Learned estimates of DFT results (not first-principles results)

Formula & Space group & Method & Total (electronic + ionic) dielectric constant \\
\hline
Ba2RaCa2MgGe3O12 & P-1 & ML-r²SCAN & 13 \\
magnesium hafnium tungsten oxide (Mg$_{4}$HfW$_{2}$O$_{12}$) & R-3, no. 148 & ML-r²SCAN & 28 \\
F$_{7}$KMo$_{2}$O$_{2}$ & C2/c, no. 15 & ML-r2SCAN+U+rVV10 and HSE06 & 6.2 \\
MnBO3 & I-43d & ML-r2SCAN+U, with HSE06's ε∞ & 10 \\